Machine-learning estimates, not calculations

crystal	theory	work of separation [J/m²]
I-4 Cu2ZnSnS4(001) on Fd-3m Si(100)	ML-r2SCAN+rVV10	1.93